Approximate values from a learned model (not first-principles results).

ML-DFT-r2SCAN run on Sn2AlTl in Fm-3m finished: reflection dip wavelength λ_dip = 556 nm
ML-DFT-r2SCAN run on Cu1 Ga2 La1 Zn1 in P4/mmm, no. 123 finished: reflection dip wavelength λ_dip = 613 nm
ML-DFT-r2SCAN run on Ba2 Nb7 Zn1 in F4̄3m, no. 216 finished: reflection dip wavelength λ_dip = 515 nm
ML-DFT-r2SCAN run on Rh1 Si1 Te1 in P3̄m1, no. 164 finished: reflection dip wavelength λ_dip = 593 nm
ML-DFT-r2SCAN run on As2 Co1 Ti3 Zr3 in P6̄2m, no. 189 finished: reflection dip wavelength λ_dip = 462 nm
ML-r2SCAN+rVV10 run on Al1 As2 Ti1 in Cmc2₁, no. 36 finished: reflection dip wavelength λ_dip = 525 nm
ML-DFT-r2SCAN run on Zr5FeZn2 in Pbam finished: reflection dip wavelength λ_dip = 497 nm
ML-DFT-r2SCAN run on Al2 O6 Rh1 in P4₂/mnm, no. 136 finished: reflection dip wavelength λ_dip = 469 nm